Provenance: each value below was estimated by a machine-learned model emulating the named method, and none was calculated or measured. Some random noise has been added.

For a complex of a copper substitutional on molybdenum and an interstitial sodium atom (Cu$_\text{Mo}$–Na$_\text{i}$) in molybdenite (molybdenum disulfide) (P6$_{3}$/mmc, No. 194), the binding energy of the complex for neutral defects (positive means attraction) at the surrogate DFT-HSE06 level of theory is 1.24 eV.
For reference, the surrogate DFT-HSE06 complex binding energy (energy released on pairing) for neutral defects for Ru on Ge's site next to W on Ge's site in diamond-cubic Ge (Fd-3m) is 1.4 eV.
The surrogate DFT-HSE06 result for the binding energy (positive if they attract) (between neutral defects) of hydrogen substituting for tellurium neighboring vanadium in an interstitial position in zinc blende ZnTe is 1.9 eV.
For TaN-ended ε-Fe2N-type Ta2N(10-11) coated with W(110), with a sheet density of 2.8e14 B atoms per cm² at the boundary (remark: not checked against measurements), the relaxed work of separation (cost per unit area of detaching the film, with the impurity on the more favourable face) expected from surrogate DFT-r2SCAN is 3.6 J/m^2.
The table lists the surrogate DFT-HSE06 pairing energy (neutral defects, positive means attraction) for a complex of interstitial nitrogen and interstitial scandium in cubic ZnTe as 3.6 eV.
Within the surrogate DFT-r2SCAN approximation, the film-substrate work of separation (including relaxation, with the impurity remaining on the surface where it is more stable) for the W(110)/X1 oxyorthosilicate-type La2SiO5(-101) interface with 3.5 atoms/nm² of P (remark: not checked against measurements) takes the value about 0.5 J/m^2.
The surrogate DFT-HSE06 result for the binding energy (positive if they attract) (between neutral defects) of S on F's site next to interstitial Cr in CaF2 (Fm-3m) is 6.6 eV.
Within surrogate DFT-r2SCAN, the impurity-modified work of separation for W(110) on rhombohedral trifluoride-type AlF3(01-12) with N at a coverage of 0.20 ML trapped beneath the film (remark: not checked against measurements) comes to 0.7 J/m^2.
Entry for the chlorine–sodium complex (Cl$_{Si}$–Na$_{i}$) in diamond cubic Si: surrogate DFT-HSE06 binding energy (positive if they attract) (between neutral defects) = 1.85 eV.
We report the surrogate DFT-HSE06 incremental interstitial binding energy for the defect in elemental silicon-I made by adding an interstitial Hf atom to a dopant-vacancy complex of composition In2V (remark: all defects neutral) as 1.85 eV.
For substitutional Zn on the Si site sitting between the Ta (bcc) film and the Si(110) surface (remark: an idealized interface), the interface segregation energy expected from surrogate DFT-r2SCAN is -2.0 eV.
Surrogate DFT-HSE06 attachment energy (one extra neutral interstitial joining a neutral cluster, positive if bound) for the ZnV cluster in diamond cubic Si (Fd-3m) after capturing the Pd interstitial: 3.8 eV.
Surrogate DFT-r2SCAN | one Mg atom in place of a host Ge atom at the boundary between Ge(001) and a film of Mo (remark: an idealized interface) | segregation energy (minimum dopant energy over interface sites minus its energy within the semiconductor) | -1.5 eV
Question: For a Pd substitutional on Ge neighboring a Sb substitutional on O in rutile GeO2, what is the binding energy (neutral pair from neutral constituents, energy cost of separating the pair) in surrogate DFT-HSE06? Answer: 1.9 eV.
The dopant segregation energy that surrogate DFT-r2SCAN assigns to the NbSi2 (CrSi2 type)/SiGe(001) interface with the As_Si substitutional defect (remark: an idealized interface) is -1.33 eV.
For reference, the surrogate DFT-HSE06 binding energy of the added interstitial for the Cl interstitial bound to the Sb4V complex in diamond-cubic germanium (Fd-3m) (remark: all defects neutral) is 1.2 eV.
Using surrogate DFT-HSE06, we find that the binding energy (positive if they attract) (between neutral defects) for hydrogen on the oxygen site neighboring a vanadium interstitial in monoclinic zirconia (P21/c) is 1.77 eV.
